The ML-estimated formation enthalpy of chromium nitride (Cr4N) has a value of -0.21 eV/atom.